Estimated by a model fitted to DFT

Compound	Theory	Remark	Result
La(001) on C-ended WC(0001) (tungsten carbide structure)	ML-r²SCAN+rVV10	this method has passed no lab check, and failed one on pairs that react	work of interfacial separation per unit area 5.26 J/m2
tetragonal Hf3Te2(001) with a CsCl-type TiRe(111) overlayer	ML-r²SCAN+rVV10	-	interface separation energy 1.93 J/m2
monoclinic Ta6S(10-1) with a CaF2-type nickel disilicide (110) overlayer	ML-r²SCAN+rVV10	-	interface separation energy 3.13 J/m2
Imm2 Cu2SnTe3(010) on C2/c Nb2O5(100)	ML-r²SCAN+rVV10	this method failed a lab check: work of separation	interface separation energy 0.27 J/m2
Fm-3m Pd(100) on F-43m GaAs(100)	ML-r²SCAN+rVV10	this method failed a lab check: work of separation	interface separation energy 3.35 J/m2
tetragonal diplatinum silicide (101) with a cubic Laves phase LuIr2(111) overlayer	ML-r²SCAN+rVV10	-	interface separation energy 3.51 J/m2
cubic strontium selenide (100) with a FeB-type titanium monoboride (210) overlayer	ML-r²SCAN+rVV10	this method failed a lab check: work of separation	interface separation energy 1.29 J/m2
cubic rubidium telluride (110) with a body-centered cubic sodium(110) overlayer	ML-r²SCAN+rVV10	this method failed a lab check: work of separation	interface separation energy 0.28 J/m2
Fm-3m MgS(100) on C2/m Y2Si2O7(110)	ML-r²SCAN+rVV10	-	interface separation energy 0.79 J/m2
CsCl-type VTc(100) with a MgCu2-type HfMo2(110) overlayer	ML-r²SCAN+rVV10	-	interface separation energy 5.5 J/m2
Fm-3m TbAs(100) on Pmmn Cu3Al(021)	ML-r²SCAN+rVV10	-	interface separation energy 1.8 J/m2
body-centered cubic lithium(110) with a face-centered cubic platinum(111) overlayer	ML-r²SCAN+rVV10	-	interface separation energy 3.47 J/m2